Estimated by a model fitted to DFT

At the surrogate r²SCAN+rVV10 level, C2/c Li3TaO4(001) with a P21/m HfTe3(001) overlayer (remark: this method failed a lab check: work of separation) shows a work of separation of 0.36 J/m².